# Learned estimates of DFT results for materials that may not exist (not calculations)

formula	symmetry	system	theory	remark	result
Li₂PbNiO₄	Imma, no. 74	(103) surface	ML-r²SCAN	-	valence band maximum below the vacuum level 5.16 eV
Li2Ti6O13	C2/m	interstitial Li, in the growth that favours it most	ML-r2SCAN with HSE06 band edges	further charges may be stable	midgap formation energy -1.04 eV
interface of Al₀.₉₃₇₅Ga₀.₀₆₂₅P₀.₇₅Sb₀.₂₅ with GaAsP (37.5% P) (substrate: AlAs(001))	-	-	ML-HSE06 + SOC	this method failed a lab check	conduction band discontinuity ΔE_c (positive if higher in the second layer) 0.30 eV
bilayer GeTe	-	-	ML-r2SCAN+rVV10	this method failed a lab check	work of adhesion 0.343 J/m2
GaVO₄	P3₁21, no. 152	-	ML-r²SCAN	without LO-TO splitting	highest Γ-point phonon frequency 1002 1/cm
Ba2Si2Te	Fd-3m	(331) surface	ML-r²SCAN	-	valence band maximum below the vacuum level 3.51 eV
interface of InAsP (25% P) with InGaAs (62.5% In) (substrate: GaAs(001))	-	-	ML-HSE06 + SOC	this method failed a lab check	conduction band discontinuity ΔE_c (positive if higher in the second layer) 0.02 eV
Gd₃Ag₂Zn₂	Immm, no. 71	-	ML-r²SCAN	-	plasma frequency ω_p 3.22 eV
C9H10AsNO4	P-1	-	ML-HSE06	-	estimated E_gap 4.20 eV
NaLiSO₄	P4/mbm, no. 127	-	ML-r²SCAN	-	G-modulus 25.3 GPa
Ag₂BaSnS₄(001)/Bi₄Si₃O₁₂(100)	-	-	ML-r2SCAN+rVV10	this method failed a lab check	interfacial work of separation 0.69 J/m2
Li₅GaCl₈	Cmmm, no. 65	-	ML-r2SCAN+U	without LO-TO splitting	highest Γ-point phonon frequency 370 1/cm
amorphous Al49Mg39Si12 oxide	-	-	an ML model of a learned potential	-	density (d) 2.80 g/cm³
a-Si₀.₉₇Li₀.₀₃O₁.₉₅₅	-	-	ML-r2SCAN with HSE06's shift	a learned potential made the glass; this method failed a lab check	estimated band gap energy by the Tauc method 7.92 eV
Cu(111) on Sc2O3(110) (bixbyite structure)	-	-	ML-r2SCAN+rVV10	this method failed a lab check	interfacial work of separation 1.05 J/m2
Pt₃Ag₂Pd₄	P-3m1, no. 164	(01-13) surface	ML-r2SCAN+rVV10	-	WF 5.26 eV
interface of β-AlGaO₃ with β-Al₀.₅In₀.₂₅Ga₁.₂₅O₃ (substrate: β-In₀.₂₅Ga₁.₇₅O₃(001))	-	-	an ML model of a dielectric-dependent hybrid + SOC	this method failed a lab check	valence band discontinuity ΔE_v (positive if higher in the first layer) -0.14 eV
interface of InGaAs (12.5% In) with In₀.₆₈₇₅Al₀.₃₁₂₅As₀.₃₇₅P₀.₆₂₅ (substrate: InP(001))	-	-	ML-HSE06 + SOC	this method failed a lab check	valence band discontinuity ΔE_v (positive if higher in the first layer) 0.51 eV
AgVNO₅	P2₁/c, no. 14	-	ML-r2SCAN+U	-	CBM effective mass 6.3 m₀
BaAu6Bi2	P4/mmm	-	ML-r²SCAN	-	formation energy -0.26 eV/atom
Zr₇PtB₈N₂	P-6m2, no. 187	neutral N vacancy (VN), N-rich conditions	ML-r²SCAN	-	formation energy E_f 3.46 eV
Pb(111) on TiAl-ended Ti3AlC(001) (antiperovskite structure)	-	-	ML-r2SCAN+rVV10	this method failed a lab check	interfacial work of separation 1.62 J/m2
interface of β-(Al₀.₆₂₅Ga₀.₃₇₅)₂O₃ with β-(Al₀.₇₅Ga₀.₂₅)₂O₃ (substrate: β-Al₀.₅In₀.₂₅Ga₁.₂₅O₃(001))	-	-	an ML model of a dielectric-dependent hybrid + SOC	this method failed a lab check	valence band discontinuity ΔE_v (positive if higher in the first layer) 0.09 eV
Ca6Co6SnGe2C3	Immm	-	ML-r²SCAN	-	plasma frequency ω_p 2.17 eV